A fitted model's guesses for possibly hypothetical materials (not simulated directly).

compound, symmetry, system, method, remark, result
HgMoW₂(1 1 0) surface, Fm-3m, -, ML-r2SCAN+rVV10, -, work function 4.7 eV
BeLiN, P2₁/c, Al dopant on a Be site (Al_Be), ML-HSE06, further charges may be stable, transition level above valence band (+1/0) 3.0 eV
BaAl4O7, Pmn21, "Mg on Al's site, in the growth that favours it most", ML-r2SCAN with HSE06 band edges, further charges may be stable, formation energy with Fermi level in mid gap 0.8 eV
Na(110)/RbO(001), -, -, ML-r2SCAN+rVV10, this method failed a lab check, work of separation 0.1 J/m²